Approximate values: calculated results with some random noise added.

The energy change on moving the impurity from the interior of GaAs to the interior of In0.5Ga0.5P that approximate DFT (r2SCAN) assigns to the Al-for-Ga or Al-for-In substitution at the heterointerface of In0.5Ga0.5P on (001)-oriented GaAs (areal density 1.56 × 10¹⁴ cm⁻²) is -0.10 eV.
Turning to a F–Sn defect pair (F_O–Sn_Ga) in monoclinic Ga2O3, the approximate hybrid DFT (HSE06) association energy for E_F at midgap (energy cost of separating the pair) amounts to about -1.2 eV.
The approximate HSE06 + SOC data give the energy change on segregation from the bulk for As in a void of the film (site 3, with 2 Ti and 6 Si as neighbours) at a contact of amorphous Ti0.50Si0.50 on Si, sample 6 as 0.07 eV.
The table lists the approximate r2SCAN (VASP, relaxed, spin orbit: False) energy change on segregation from the bulk for interstitial Sb in the amorphous film of an a-Ti0.50Si0.50/Si contact (site 1, 2 Ti and 8 Si neighbors, sample 4) as about 0.34 eV.
In the case of C migration by the interstitial mechanism in HfO2 (Pca21, polar orthorhombic, charge +4), the [0 0 1] migration barrier from approximate hybrid DFT (HSE06) is about 0.8 eV.
Our approximate hybrid DFT (HSE06) estimate of the double donor level (+2/+1) below E_c for a Sc–vacancy defect pair (Sc_Al–V_N) in 2H-AlN is about 4.4 eV.
The approximate hybrid DFT (HSE06) result for the energy to transfer the dopant from the In0.5Al0.5P interior to the interface of arsenic occupying the phosphorus site at the boundary between the In0.5Al0.5P layer and the underlying In0.5Ga0.5P(001) (areal density 1.55 × 10¹⁴ cm⁻²) is about -0.06 eV.
At the approximate r2SCAN+rVV10 with HSE06 band edges level, the band offset CBM(TiO2) − CBM(Bi2MoO6) for the TiO2(100) (P4_2/mnm)/orthorhombic Bi2MoO6(110) heterojunction is about 0.04 eV.
For a Zn–F defect pair (Zn_Ga–F_i) in hexagonal GaN (remark: Zn_Ga–F_i can rearrange into a lower defect; F_i can rearrange into a lower defect), approximate DFT (r2SCAN) gives the association energy for (Zn_Ga–F_i)′ from Zn_Ga′ + F_i× (energy cost of separating the pair) as about 0.52 eV.
The approximate hybrid DFT (HSE06) data give the energy to transfer the dopant from the Al0.25Ga0.75As interior to the interface for antimony occupying the arsenic site at the boundary between the Al0.25Ga0.75As layer and the underlying GaAs(001) (areal density 1.56 × 10¹⁴ cm⁻²) as about -0.1 eV.
For Ni_i migration in α-quartz GeO2 (q = +2, unpaired electrons: 2), we find the approximate DFT (r2SCAN) [0 0 1] migration barrier to be 0.27 eV.
For the E_m in the (0 0 1) plane of Sn migration by the vacancy mechanism in AlN (P63mc, wurtzite, on Al's site, paired with a vacancy of Al, charge -2), approximate hybrid DFT (HSE06) yields about 2.59 eV.
Method: approximate hybrid DFT (HSE06); property: barrier to long-range migration in three dimensions; structure: Ge-vacancy-assisted migration of Ge-site Sb in diamond-cubic Ge (q = -2, unpaired electrons: 1) (remark: At the lowest form or the saddle a carrier is only weakly bound, and spreads over much of the supercell; The program warned of excitonic_instability at the lowest form or on the highest hop, so an electronic state may not be the lowest); value: 0.8 eV.
For W in Ni at 700 K, approximate DFT (r2SCAN) gives the Gibbs energy of GB segregation as about -0.2 eV.
Question: For In0.5Al0.5P on In0.5Ga0.5P(001) with F incorporated interstitially at the interface (areal density 1.55 × 10¹⁴ cm⁻²), what is the energy to transfer the dopant from the In0.5Al0.5P interior to the interface in approximate hybrid DFT (HSE06)? Answer: 0.0 eV.
